Approximate values: calculated results with some random noise added.

Q: What is the approximate DFT-r2SCAN segregation energy (from the interior of Si0.5Ge0.5) for S in place of Ge or Si at the interface of Si0.5Ge0.5 on Ge(001) (1.55×10¹⁴ per cm²) (remark: the alloy is an ordered stand-in)? A: 0.02 eV.
The approximate DFT-HSE06 segregation energy (from the interior of Si) for the Si0.75Ge0.25/Si(110) heterostructure with an interfacial Ge or Si atom replaced by N (1.19×10¹⁴ per cm²) (remark: another sort of site lies lower; the alloy is an ordered stand-in) is about -0.18 eV.
Applied to Br_i at the Si/Si0.75Ge0.25(001) heterointerface (1.66×10¹⁴ per cm²) (remark: the alloy is an ordered stand-in), approximate DFT-r2SCAN gives the segregation energy (from the interior of Si0.75Ge0.25) as about 0.02 eV.
Method: approximate DFT-r2SCAN; property: segregation energy (from the interior of In0.25Ga0.75N); structure: the Zn-on-Ga or Zn-on-In substitutional defect at the interface of In0.25Ga0.75N on (0001) GaN (2.85×10¹⁴ per cm²); value: about 0.04 eV.
At the approximate DFT-r2SCAN level, the segregation energy (from the interior of Ge) for Ge on (001) Si with Ga substitution for either Ge or Si at the interface (0.84×10¹⁴ per cm²) is 0.1 eV.
